Q: What does ML-r2SCAN+rVV10 with HSE06 band edges give for CuAl(001) on top of RuTe2(100) (remark: this method failed a lab check)?
A: The n-type SBH is -0.39 eV.

Task: estimate the ML-r2SCAN+rVV10 with HSE06 band edges result for Pm-3m MgAg(100) on Pnma ScAlO3(100) (remark: this method failed a lab check).
Answer: n-type SBH 1.64 eV

Task: estimate the ML-r2SCAN+rVV10 with HSE06 band edges result for Au(111) on top of tetragonal BaTiO3(210) (remark: this method failed a lab check).
Answer: n-type SBH 0.94 eV

Q: What does ML-r2SCAN+rVV10 with HSE06 band edges give for Sr(10-10) on top of AlN(11-20), coincidence cell 4 (remark: this method failed a lab check)?
A: The n-type SBH is 2.35 eV.

Task: estimate the ML-r2SCAN+rVV10 with HSE06 band edges result for P21/c Pd7Se2(10-1) on P3221 SiO2(01-11) (remark: this method failed a lab check).
Answer: n-type SBH 4.14 eV

Q: What does ML-r2SCAN+rVV10 with HSE06 band edges give for P63/mmc AuSn(10-10) on Pna21 CdP2(100) (remark: this method failed a lab check)?
A: The n-type SBH is 1.20 eV.

Task: estimate the ML-r2SCAN+rVV10 with HSE06 band edges result for Fm-3m YH2(110) on F-43m LiZnN(100) (remark: this method failed a lab check).
Answer: n-type SBH 0.38 eV

Q: What does ML-r2SCAN+rVV10 with HSE06 band edges give for ZrH2(101) on top of trigonal SiO2(01-11) (remark: this method failed a lab check)?
A: The n-type SBH is 3.04 eV.

Task: estimate the ML-r2SCAN+rVV10 with HSE06 band edges result for Sm(0001) on top of BiPO4(10-10) (remark: this method failed a lab check; 4f levels left out).
Answer: n-type SBH 1.57 eV

Q: What does ML-r2SCAN+rVV10 with HSE06 band edges give for IrGe(001) on top of Sr3SiO(010) (remark: this method failed a lab check)?
A: The n-type SBH is 0.84 eV.

Task: estimate the ML-r2SCAN+rVV10 with HSE06 band edges result for BaPd(010) on top of Mg2Sn(111) (remark: this method failed a lab check).
Answer: n-type SBH -0.05 eV

Task: estimate the ML-r2SCAN+rVV10 with HSE06 band edges result for TaMoN(001) on top of TiS2(0001) (remark: this method failed a lab check).
Answer: n-type SBH 0.25 eV

Q: What does ML-r2SCAN+rVV10 with HSE06 band edges give for IrO2(110) on top of LuTaO4(010) (remark: this method failed a lab check)?
A: The n-type SBH is 2.94 eV.

Task: estimate the ML-r2SCAN+rVV10 with HSE06 band edges result for TiAl(001) on top of NdRhO3(001) (remark: this method failed a lab check; 4f levels left out).
Answer: n-type SBH 0.89 eV

Task: estimate the ML-r2SCAN+rVV10 with HSE06 band edges result for W5Si3(100) on top of Sc4C3(100), coincidence cell 2 (remark: this method failed a lab check).
Answer: n-type SBH 0.68 eV

Task: estimate the ML-r2SCAN+rVV10 with HSE06 band edges result for CuAu(110) on top of 4H SiC(0001)A (remark: this method failed a lab check).
Answer: n-type SBH 1.78 eV